Values estimated by a neural network for materials that may not exist:

Compound	Symmetry	Case	Method	Remark	Result
triclinic As3Se6O2F4	P-1	-	ML-r2SCAN+rVV10	-	shear modulus 8 GPa
orthorhombic Sr-Y-Pd compound SrY4Pd(101) slab	Pmma	-	ML-DFT (r2SCAN)	-	electron work function 2.8 eV
CsN3(100) [I4/mcm] on MgI2(0001) [P-3m1]	-	-	ML-r2SCAN+rVV10	this method failed a lab check	work of interfacial separation 0.2 J m-2
In0.5Ga0.5P0.4375Sb0.5625/AlSb0.5As0.5 heterojunction, coherently strained to (001)-oriented In0.8125Al0.1875Sb	-	-	ML-HSE06 + SOC	this method failed a lab check	hole barrier from In0.5Ga0.5P0.4375Sb0.5625 into AlAs0.5Sb0.5 0.3 eV
CoSi2(110)–TiAl(101) interface	-	-	ML-r2SCAN+rVV10	this method failed a lab check	work of separation (WoS) 3.8 J m-2
cubic gallium iridium beryllium silicide GaIrBeSi	F-43m	-	ML-DFT (PBEsol)	-	bulk modulus K 176 GPa
orthorhombic Nb-Ru compound Nb2Ru3(010) slab	Fdd2	-	ML-DFT (r2SCAN)	-	electron work function 4.4 eV
monoclinic Po3Se4	C2/m	-	ML-r2SCAN+rVV10	-	bulk modulus K 32 GPa
BaMoO4(001) [I4_1/a] with a ZnGa2S4(100) [I-4] overlayer	-	-	ML-r2SCAN+rVV10 with HSE06 band edges	-	hole barrier from ZnGa2S4 into BaMoO4 0.8 eV
monoclinic iron vanadium selenide FeV2Se4	Cm	vanadium vacancy	ML-hybrid DFT (HSE06)	further charges may be stable	acceptor ionization energy (0/-) 0.2 eV
Al5As3S3	Pmm2	Pd on Al's site, in the growth that favours it most	ML-r2SCAN with HSE06 band edges	further charges may be stable	formation energy (EF = Eg/2) 2.6 eV
orthorhombic Cu3P4S3I3	Pnma	-	ML-hybrid DFT (HSE06)	-	predicted bandgap 2.5 eV
crystalline Cu3Ta electrode on amorphous HfSiO4, with 4.5 interfacial O atoms per nm²	-	-	ML-DFT (r2SCAN)	a learned potential made the glass; this method failed a lab check	Φm,eff 4.8 eV
rhombohedral BZr4Te8(0001) slab	R-3m	-	an ML model of the study of adsorption in HSE06+D4 (starting from r2SCAN's structures)	-	ΔE_H* (HSE06+D4) -0.4 eV
tetragonal scandium molybdenum nitride Sc2MoN	P4/mmm	-	ML-DFT (r2SCAN)	-	predicted bandgap 0.0 eV
Re-terminated ReB2(0001)–Pd(111) interface	-	-	ML-r2SCAN+rVV10	this method failed a lab check	work of separation (WoS) 5.0 J m-2
rhombohedral Th-Co compound Th2Co7	R-3m	-	ML-DFT (r2SCAN)	-	shear modulus 34 GPa
monoclinic Bi2Ca6AsP	P2_1/c	germanium-for-arsenic substitution	ML-r2SCAN+rVV10 with HSE06 band edges	further charges may be stable	(+/0) charge transition level above the VBM 0.1 eV
amorphous SiO2/HfO2 with an oxide layer of 75% Nb and 25% Gd	-	-	ML-DFT (r2SCAN)	a learned potential made the glass; this method failed a lab check; the HfO2 is largely crystalline	Vt shift -0.19 V
triclinic copper vanadium sulfide CuV2S6	P-1	Cu–V antisite pair, charge: 0	ML-DFT (r2SCAN)	-	ΔE for site exchange of a nearby atom pair 1.5 eV
tetragonal niobium-three-tin	P4/mmm	-	ML-DFT (r2SCAN)	-	ωp 4.0 eV
monoclinic RhSbAs	P2_1/c	selenium-for-arsenic substitution, defect formation energy minimized over growth conditions	ML-r2SCAN with HSE06 band edges	further charges may be stable	formation energy (EF = Eg/2) 0.3 eV
tetragonal CZGeS	I-4	aluminum-for-germanium substitution	ML-r2SCAN with HSE06 band edges	further charges may be stable	acceptor ionization energy (0/-) 0.1 eV
Nd3FeO6	Cmc21	-	ML-r2SCAN+U	without LO-TO splitting	highest-frequency Γ mode without LO–TO splitting 640 cm^-1
Sr2CaMgS4	P2/m	-	ML-hybrid DFT (HSE06)	-	high-frequency dielectric constant 4.5
rhombohedral rhodium telluride Rh3Te8(2-1-13) slab	R-3	-	ML-r2SCAN+rVV10	-	surface formation energy 0.8 J m-2
amorphous Si21Y18.6O41N19.3	-	-	ML-DFT (r2SCAN)	a learned potential made the glass	formation energy -2.7 eV per atom
Ru(10-11)/1L-MoSSe (S side down)	-	-	ML-r2SCAN+rVV10	-	unrelaxed W_sep 1.8 J m-2
Al3Sc(111) on Mo2C(101) (ζ-Fe2N structure)	-	-	ML-r2SCAN+rVV10	this method failed a lab check	work of separation (WoS) 3.4 J m-2
tetragonal Ti-Nb-Pd compound TiNbPd2	P4/mmm	-	ML-DFT (r2SCAN)	-	predicted bandgap 0.0 eV
MgCd3Se4	I-42m	temperature: 300	ML-DFT (r2SCAN)	-	direction-averaged phonon thermal conductivity of the isotopically pure crystal at 300 K from the Boltzmann transport equation with r2SCAN 5 W/(m·K)
monoclinic strontium iron oxide Sr2Fe2O5(10-1) slab	P2_1/m	from the bulk band edges	ML-DFT (r2SCAN)	-	ionization potential (IP) 4.2 eV